Surrogate-model predictions

{"compound": "4H-SiC", "space_group": "#186", "system": "Mo(Si)-Sn(Si) associate", "method": "ML-estimated HSE06", "binding energy of the complex (Mo(Si)⁻ + Sn(Si)⁰ → (Mo(Si)-Sn(Si))⁻, positive if bound) [eV]": -0.02}
{"compound": "monoclinic HfO₂", "space_group": "#14", "system": "Crᵢ-Oᵢ associate", "method": "surrogate HSE06", "binding energy of the complex (neutral pair from neutral constituents, positive if bound) [eV]": 3.24}